Approximate values from a learned model for real and hypothetical materials (not simulated directly):

At the ML-r2SCAN level, Mn4Te5As4Ir4 (space group P-31m) shows an interband imaginary permittivity ε″ at 2 eV of 15.8.
At the ML-r2SCAN+rVV10 level, CuSiAg2S3O (space group C2) shows an interband imaginary permittivity ε″ at 2 eV of 1.17.
According to ML-r2SCAN, TaRhAl2 intermetallic (space group P4/mmm) has an interband imaginary permittivity ε″ at 2 eV of 20.9.
At the ML-r2SCAN+rVV10 level, scandium zinc telluride (Sc4ZnTe3) (space group Cmmm) shows an interband imaginary permittivity ε″ at 2 eV of 8.5.
At the ML-r2SCAN level, gold palladium platinum silicide (Au4PdPtSi2) (space group P-6m2) shows an interband imaginary permittivity ε″ at 2 eV of 16.0.
According to ML-r2SCAN, PrV3Ga4Co6 (space group I4/mmm) has an interband imaginary permittivity ε″ at 2 eV of 27.7.
At the ML-r2SCAN level, Mn2Cr2CuTe2S (space group R3m) shows an interband imaginary permittivity ε″ at 2 eV of 8.1.
According to ML-r2SCAN, Al2Fe5Ni3 (space group I4) has an interband imaginary permittivity ε″ at 2 eV of 20.0.
According to ML-r2SCAN, AuPd2V5TiHf (space group F-43m) has an interband imaginary permittivity ε″ at 2 eV of 27.3.
According to ML-r2SCAN, Sr2Ca3Al4Co2Au6 (space group P4mm) has an interband imaginary permittivity ε″ at 2 eV of 14.4.
According to ML-r2SCAN, MgTe2Fe5 (space group Immm) has an interband imaginary permittivity ε″ at 2 eV of 18.6.
At the ML-r2SCAN level, RhZn3Hf2LuO2 (space group P-62m) shows an interband imaginary permittivity ε″ at 2 eV of 13.4.
At the ML-r2SCAN level, BaZn2GaAl intermetallic (space group Imm2) shows an interband imaginary permittivity ε″ at 2 eV of 19.3.
At the ML-r2SCAN level, BaBi2Al6 intermetallic (space group P4/mmm) shows an interband imaginary permittivity ε″ at 2 eV of 31.4.
According to ML-r2SCAN, hafnium titanium tin carbide (HfTiSnC) (space group P-3m1) has an interband imaginary permittivity ε″ at 2 eV of 17.0.
According to ML-r2SCAN, thorium iridium silicide (Th2Ir2Si) (space group C2/c) has an interband imaginary permittivity ε″ at 2 eV of 20.0.
According to ML-r2SCAN, Pd6AgAu intermetallic (space group P4/mmm) has an interband imaginary permittivity ε″ at 2 eV of 16.2.
According to ML-r2SCAN, CaAg2Al2 intermetallic (space group P4/nmm) has an interband imaginary permittivity ε″ at 2 eV of 10.4.
At the ML-r2SCAN level, strontium rhodium bismuth antimonide (Sr2Rh4BiSb3) (space group P-4m2) shows an interband imaginary permittivity ε″ at 2 eV of 10.2.
According to ML-r2SCAN, scandium nickel silicide (Sc3NiSi3) (space group C2/m) has an interband imaginary permittivity ε″ at 2 eV of 14.9.
According to ML-r2SCAN, TiNb2SnSb2Pd6 (space group Fm-3m) has an interband imaginary permittivity ε″ at 2 eV of 20.2.
At the ML-r2SCAN level, zirconium copper antimonide (Zr4CuSb2) (space group Cmcm) shows an interband imaginary permittivity ε″ at 2 eV of 15.8.
At the ML-r2SCAN level, ordered Al0.5Ga0.5ZnPdRh (space group P4mm) shows an interband imaginary permittivity ε″ at 2 eV of 14.6.
At the ML-r2SCAN level, SrLaPt4Sn2 intermetallic (space group P-6m2) shows an interband imaginary permittivity ε″ at 2 eV of 7.9.
At the ML-r2SCAN+rVV10 level, ZnInGeSb3 (space group Cm) shows an interband imaginary permittivity ε″ at 2 eV of 11.2.
According to ML-r2SCAN+rVV10, radium palladium antimonide (Ra2Pd3Sb3) (space group Immm) has an interband imaginary permittivity ε″ at 2 eV of 10.4.
At the ML-r2SCAN level, CuGa4 (space group C2/m) shows an interband imaginary permittivity ε″ at 2 eV of 32.3.
At the ML-r2SCAN level, niobium hafnium boride (Nb2HfB2) (space group P4/mbm) shows an interband imaginary permittivity ε″ at 2 eV of 19.9.
According to ML-r2SCAN, ErCu4Pt (space group F-43m) has an interband imaginary permittivity ε″ at 2 eV of 16.0.
At the ML-r2SCAN level, PrAsTe (space group P4/nmm) shows an interband imaginary permittivity ε″ at 2 eV of 3.88.
According to ML-r2SCAN, ThPt3Si2 (space group C2/m) has an interband imaginary permittivity ε″ at 2 eV of 16.1.
According to ML-r2SCAN, Y2Pt4Zn3Ga intermetallic (space group P-4m2) has an interband imaginary permittivity ε″ at 2 eV of 12.8.